Output of a DFT surrogate for materials that may not exist

When the cesium silver uranium selenide CsAgUSe3 (space group P2_1) is calculated with ML-r2SCAN+rVV10, the effective mass of holes is 3.7 m_0.

When the strontium rhodium oxide Sr2RhO5 (space group P2_12_12_1) is calculated with ML-DFT-r2SCAN, the effective mass of holes is 14.1 m_0.

When the yttrium nickel technetium oxide YNiTcO6 (space group P312) is calculated with ML-r2SCAN+U, the effective mass of holes is 4.4 m_0.

We ran ML-r2SCAN+U on the barium cobalt fluoride BaCoF5 (space group P2_12_12_1) and found that its effective mass of holes is 25.5 m_0.